Estimates, from a fitted model

# ML-estimated index of refraction; ML-estimated average atomic volume [Å³]; ML-estimated shear modulus [GPa]
Mg2H8S3N2O12 is 1.56 9.5 23.9
CsZnCl3 is 1.62 30 6.9
Ca2CO3Cl2 is 1.64 16.7 18.3
SrAlClF4 is 1.48 15.1 32.5